ML estimates for possibly hypothetical materials.

Formula, Space group, Theory, Modulus of rigidity (G) [GPa]
CsAgHgTe2, C2/m, ML-r2SCAN+rVV10, 9.2